Machine-learning estimates for known or invented materials (not simulated directly):

Calculations on amorphous silicon aluminum oxynitride (Si0.88Al0.12O0.093N1.232) with ML-r2SCAN+rVV10 (remark: a learned potential made the glass) yield a tensile modulus of 249 GPa.
With ML-r2SCAN+rVV10, we obtain for amorphous Sb75Zn25 oxide (remark: a learned potential made the glass) a tensile modulus of 88 GPa.
With ML-DFT (r2SCAN), we obtain for amorphous Mo–Ti–B (59 at.% Mo, 3 at.% Ti and 38 at.% B) (remark: a learned potential made the glass; the modulus is about 15% above a fully relaxed glass's) a tensile modulus of 261 GPa.
With ML-r2SCAN+rVV10, we obtain for amorphous In–As–Se (42 at.% In, 14 at.% As and 44 at.% Se) (remark: a learned potential made the glass) a tensile modulus of 37.3 GPa.
Calculations on amorphous Bi86Si14 oxide with ML-r2SCAN+rVV10 (remark: a learned potential made the glass) yield a tensile modulus of 45.7 GPa.
With ML-r2SCAN+rVV10, we obtain for amorphous calcium magnesium oxide (Mg/(Ca+Mg) = 0.06) (remark: a learned potential made the glass) a tensile modulus of 69 GPa.
Calculations on amorphous Fe–Ti–B (60 at.% Fe, 21 at.% Ti and 19 at.% B) with ML-DFT (r2SCAN) (remark: a learned potential made the glass; the modulus is about 15% above a fully relaxed glass's) yield a tensile modulus of 156 GPa.
Calculations on amorphous Fe–Al–Ti (58 at.% Fe, 21 at.% Al and 21 at.% Ti) with ML-DFT (r2SCAN) (remark: a learned potential made the glass; the modulus is about 15% above a fully relaxed glass's) yield a tensile modulus of 128 GPa.
With ML-r2SCAN+rVV10, we obtain for amorphous zirconium silicon aluminum oxynitride (Zr0.53Si0.33Al0.14O1.11N0.547) (remark: a learned potential made the glass) a tensile modulus of 139 GPa.
With ML-r2SCAN+rVV10, we obtain for amorphous Hf0.41Si0.33Al0.15Ta0.11Ox (remark: a learned potential made the glass) a tensile modulus of 102 GPa.
With ML-r2SCAN+rVV10, we obtain for amorphous Si–As–Te–Se (4 at.% Si, 16 at.% As, 34 at.% Te and 46 at.% Se) (remark: a learned potential made the glass) a tensile modulus of 15.8 GPa.
Calculations on amorphous Hf0.44In0.4Zn0.16Ox with ML-r2SCAN+rVV10 (remark: a learned potential made the glass) yield a tensile modulus of 120 GPa.
With ML-r2SCAN+rVV10, we obtain for amorphous In41Sb16Se43 (remark: a learned potential made the glass) a tensile modulus of 35.6 GPa.
Calculations on amorphous Fe–Co–B (43 at.% Fe, 32 at.% Co and 25 at.% B) with ML-DFT (r2SCAN) (remark: a learned potential made the glass; the modulus is about 15% above a fully relaxed glass's) yield a tensile modulus of 191 GPa.
With ML-r2SCAN+rVV10, we obtain for amorphous Al40Hf30Co30 oxide (remark: a learned potential made the glass) a tensile modulus of 139 GPa.
Calculations on amorphous Zr83Sn9Sc8 oxide with ML-r2SCAN+rVV10 (remark: a learned potential made the glass) yield a tensile modulus of 139 GPa.
With ML-r2SCAN+rVV10, we obtain for amorphous Hf52Zr27Al21 oxynitride with 13% N (remark: a learned potential made the glass) a tensile modulus of 153 GPa.
With ML-r2SCAN+rVV10, we obtain for amorphous hafnium magnesium oxynitride (Hf0.65Mg0.35O0.287N0.909) (remark: a learned potential made the glass) a tensile modulus of 154 GPa.
Calculations on amorphous Ta66W18In16 oxide with ML-r2SCAN+rVV10 (remark: a learned potential made the glass) yield a tensile modulus of 75 GPa.
With ML-r2SCAN+rVV10, we obtain for amorphous In0.59Zn0.33Ge0.08Ox (remark: a learned potential made the glass) a tensile modulus of 102 GPa.
Calculations on amorphous lanthanum-nitrogen-hydrogen (80 at.% La, 10 at.% N and 10 at.% H, mass density 2.137 g cm⁻³) with ML-r2SCAN+rVV10 (remark: a learned potential made the glass) yield a tensile modulus of 36.6 GPa.
With ML-r2SCAN+rVV10, we obtain for amorphous Ge–Sb–Se–S (8 at.% Ge, 46 at.% Sb, 8 at.% Se and 38 at.% S) (remark: a learned potential made the glass) a tensile modulus of 23.2 GPa.
With ML-DFT (r2SCAN), we obtain for amorphous Y–B–C (9 at.% Y, 35 at.% B and 56 at.% C) (remark: a learned potential made the glass; the modulus is about 15% above a fully relaxed glass's) a tensile modulus of 177 GPa.
Calculations on amorphous Ga–As–Se (13 at.% Ga, 32 at.% As and 55 at.% Se) with ML-r2SCAN+rVV10 (remark: a learned potential made the glass) yield a tensile modulus of 20.6 GPa.